README: all listed values are machine-learned estimates of what the stated method would give and should not be cited as calculations or measurements. Some random noise has been added.

Based on surrogate r2SCAN meta-GGA, the segregation energy (minimum dopant energy over interface sites minus its energy within the semiconductor) for one zinc atom in place of a host Si atom at an interface site in the Ir2Si (Co2Si type)/silicon(110) stack (remark: an idealized interface) is estimated at -1.7 eV.
The value we adopt for the surrogate r2SCAN meta-GGA energy of segregation (dopant at the optimal interface site minus dopant in the semiconductor) of magnesium on the Ge sublattice at the interface of germanium(001) with an overlayer of amorphous Al0.8Y0.2O1.5 (remark: an idealized interface; a learned potential made the glass) is about -3.5 eV.
In this work, the binding energy of the complex for neutral defects (positive = bound) for a substitutional W dopant adjacent to Pd in an interstitial position in Si-I at the surrogate HSE06 hybrid DFT level is about 2.2 eV.
Modelling the nitrogen-on-Ge substitution at an interface site in the Ti5Ge3/germanium(001) stack (remark: an idealized interface) with surrogate r2SCAN meta-GGA, one finds that the interface segregation energy (lowest-energy interface site minus semiconductor bulk site) is -3.6 eV.
Checked the surrogate r2SCAN meta-GGA dopant segregation energy for ruthenium at an interstitial site located at the germanium(001)/amorphous Al0.8Y0.2O1.5 boundary (remark: an idealized interface; a learned potential made the glass) and got about -0.9 eV.
We report the surrogate r2SCAN meta-GGA segregation energy (final minus initial energy as the dopant leaves the semiconductor interior for the best interface site) for the Ti_i defect at the calcium digermanide/silicon(111) interface (remark: an idealized interface) as -0.4 eV.
This section concerns nickel(111) on gallium oxide (0001) (corundum structure) with 4.7e14 atoms/cm² of boron between them (remark: not checked against measurements), whose relaxed work of adhesion in surrogate r2SCAN meta-GGA is 2.7 J m-2.
Here the work of separation (relaxed, with the impurity staying on whichever surface gives the lower energy) for a layer of nickel(001) on a substrate of strontium fluoride (111) (fluorite structure) with an amount of phosphorus equivalent to 0.50 ML sandwiched between them (remark: not checked against measurements) is given by surrogate r2SCAN meta-GGA as about 0.10 J m-2.
The segregation energy (energy change on moving the dopant from inside the semiconductor to its most stable interface site) that surrogate r2SCAN meta-GGA assigns to the Nb_i defect sitting between the dinickel germanide (Co2Si type) film and the germanium(110) surface (remark: an idealized interface) is -3.4 eV.
Note on thallium(0001) in contact with ditungsten carbide (111) (ζ-Fe2N structure) across an interface containing magnesium impurities at 1.4e15 cm⁻² (remark: not checked against measurements): work of separation after relaxation with surrogate r2SCAN meta-GGA is 1.1 J m-2.
In this work, the segregation energy (minimum dopant energy over interface sites minus its energy within the semiconductor) for an interface between TiRh3 and SiGe(110) containing a single tantalum interstitial (remark: an idealized interface) at the surrogate r2SCAN meta-GGA level is about -1.46 eV.
Modelling indium(101) on TiSi-terminated pentatitanium trisilicide (0001) (Mn5Si3 structure) with 1.2e15 fluorine atoms per square centimetre trapped beneath the film (remark: not checked against measurements) with surrogate r2SCAN meta-GGA, one finds that the relaxed interfacial work of separation is about 0.6 J m-2.
At the surrogate HSE06 hybrid DFT level, the E_bind for neutral pair from neutral constituents (energy released on pairing) for an arsenic monovacancy complexed with substitutional calcium on the gallium site in zinc blende GaAs (F-43m, No. 216) is about 2.78 eV.
The surrogate r2SCAN meta-GGA prediction for the relaxed adhesion energy (work per area to split the interface, minimized over which surface keeps the impurity) of an interface holding fluorine impurities at 9.1e14 cm⁻² between ruthenium(0001) and lanthanum aluminate (10-14) (rhombohedral perovskite structure) (remark: not checked against measurements) is 1.9 J m-2.
